Values estimated by a neural network for materials that may not exist (not calculations):

When IrMgRuSb (#216) is calculated with ML-r2SCAN, the bulk elastic modulus is 196 GPa.
When Al4GeSi2SnTe12 (#5) is calculated with ML-r²SCAN+rVV10, the bulk elastic modulus is 23 GPa.
We ran ML-r²SCAN+U on momoiite (Mn3O12Si3V2) and found that its bulk elastic modulus is 169 GPa.
When CaO12S3Zr (#161) is calculated with ML-r2SCAN, the bulk elastic modulus is 54 GPa.